Machine-learning estimates, not calculations

Crystal; Space group; Case; Method; Migration barrier [eV]
hafnium dioxide (HfO₂); Pca2₁; interstitial Sc diffusion, polar orthorhombic, triply positive; ML-estimated r2SCAN meta-GGA; 2.56
cadmium(II) telluride (CdTe); -; interstitial S diffusion, doubly negative; estimated HSE06 hybrid DFT; 1.1
elemental silicon (Si); -; interstitial Zr diffusion, net charge +4; surrogate HSE06 hybrid DFT; 1.81
zinc(II) sulfide (ZnS); F4̄3m; interstitial Br diffusion, zinc-blende, singly negative; surrogate r2SCAN meta-GGA; 0.63
aluminium arsenide (AlAs); -; vacancy-assisted diffusion of substitutional Cl on As sites, singly positive; ML-HSE06 hybrid DFT; 2.61
hafnium orthosilicate (HfSiO₄); I4₁/amd; interstitial Cu diffusion, zircon-type, net charge 0; ML-r2SCAN meta-GGA; 0.17
zirconium oxide (ZrO₂); P4₂/nmc; interstitial Ru diffusion, tetragonal, doubly positive; ML-predicted HSE06 hybrid DFT; 2.84
nickel monosilicide (NiSi); Pnma; vacancy-assisted diffusion of substitutional Pd on Si sites, orthorhombic; ML-r2SCAN meta-GGA; 1.75
zinc telluride (ZnTe); -; interstitial C diffusion, net charge 0; ML-predicted r2SCAN meta-GGA; 0.63
zinc(II) oxide (ZnO); -; interstitial Cu diffusion, doubly positive; ML-predicted r2SCAN meta-GGA; 0.57
MgO; Fm-3m; Sr migration by the vacancy mechanism, rock-salt, on Mg's site, paired with a vacancy of Mg, charge -2; estimated r2SCAN meta-GGA; 2.37
ordered Si₀.₅Ge₀.₅; F4̄3m; interstitial Co diffusion, ordered zinc-blende, doubly positive; estimated HSE06 hybrid DFT; 0.66
YOF; R-3m; vanadium migration by the interstitial mechanism, rhombohedral, charge +2; ML-predicted r2SCAN meta-GGA; 2.21
gallium(III) arsenide (GaAs); -; interstitial Cr diffusion, triply positive; ML-predicted HSE06 hybrid DFT; 1.3
Y3Al5O12; Ia-3d; Sr migration by the interstitial mechanism, garnet, charge +2; estimated HSE06 hybrid DFT; 1.05
germanium (Ge); -; vacancy-assisted diffusion of substitutional Te on Ge sites, singly negative; ML-r2SCAN meta-GGA; 1.13
zinc(II) selenide (ZnSe); -; interstitial Fe diffusion, triply positive; surrogate r2SCAN meta-GGA; 0.78
disilicon dinitride oxide (Si₂N₂O); Cmc2₁; interstitial Ag diffusion, orthorhombic, doubly positive; ML-r2SCAN meta-GGA; 0.7
aluminium nitride (AlN); -; interstitial Si diffusion, doubly positive; ML-estimated r2SCAN meta-GGA; 1.2
gallium(III) phosphide (GaP); -; interstitial Mn diffusion, singly positive; surrogate r2SCAN meta-GGA; 0.79
titanium mononitride (TiN); -; vacancy-assisted diffusion of substitutional Zn on N sites; ML-estimated r2SCAN meta-GGA; 3.35
carbon (C); Fd3̄m; interstitial Te diffusion, diamond-cubic, net charge 0; estimated HSE06 hybrid DFT; 6.03
tungsten(IV) selenide (WSe₂); P6₃/mmc; interstitial Br diffusion, bulk 2H, triply positive; surrogate HSE06 hybrid DFT; 1.23
yttrium trifluoride (YF₃); Pnma; interstitial N diffusion, orthorhombic, singly negative; surrogate HSE06 hybrid DFT; 0.9
zirconium orthosilicate (ZrSiO₄); I4₁/amd; interstitial C diffusion, zircon-type, net charge +4; estimated HSE06 hybrid DFT; 1.62
calcium difluoride (CaF₂); Fm3̄m; interstitial Au diffusion, fluorite-type, singly positive; estimated HSE06 hybrid DFT; 1.38
germanium oxide (GeO₂); P4₂/mnm; vacancy-assisted diffusion of substitutional S on O sites, rutile, doubly positive; ML-r2SCAN meta-GGA; 2.52
ordered In₀.₅Ga₀.₅As; P4̄m2; vacancy-assisted diffusion of substitutional F on As sites, ordered zinc-blende, singly positive; ML-estimated HSE06 hybrid DFT; 2.41
carborundum (SiC); P6₃mc; interstitial Ti diffusion, 4H, net charge 0; estimated r2SCAN meta-GGA; 2.99
nickel disilicide (NiSi₂); Fm3̄m; vacancy-assisted diffusion of substitutional Te on Ni sites, fluorite-type; surrogate r2SCAN meta-GGA; 3.39
tantalum mononitride (TaN); P6̄m2; vacancy-assisted diffusion of substitutional Sc on N sites, WC-type; estimated r2SCAN meta-GGA; 4.59
Sc2O3; Ia-3; Mn migration by the interstitial mechanism, bixbyite, charge 0; ML-r2SCAN meta-GGA; 0.81